Properties predicted by machine learning for materials that may not exist (not first-principles results)

an ML model of a dielectric-dependent hybrid + spin-orbit coupling gives lanthanum indate/LaSc0.75Al0.25O3 (substrate: KTaO3(001)) (remark: this method failed a lab check) a hole barrier from the first layer into the second of 0.18 eV.
ML-HSE06 + spin-orbit coupling predicts that In0.625Al0.0625Ga0.3125As/Al0.9375Ga0.0625As0.625P0.375 on GaAs(001) (remark: this method failed a lab check) has an electron barrier from the first layer into the second of 0.40 eV.